Estimated by a model fitted to DFT

Calculations on P63/mmc Co(10-10) on Im-3m Nb(100) with ML-estimated r²SCAN+rVV10 yield a work of separation of 4.21 J/m².
Calculations on C2/m Ni3Sn4(001) on R-3m Bi2Se3(0001) with ML-estimated r²SCAN+rVV10 (remark: this method failed a lab check: work of separation) yield a work of separation of 0.63 J/m².
Calculations on a ThGe(100)/palladium diarsenide (100) stack with ML-estimated r²SCAN+rVV10 yield a work of separation of 2.04 J/m².
Calculations on a vanadium(100)/aluminum nitride (10-10) stack with ML-estimated r²SCAN+rVV10 (remark: this method failed a lab check: work of separation) yield a work of separation of 2.84 J/m².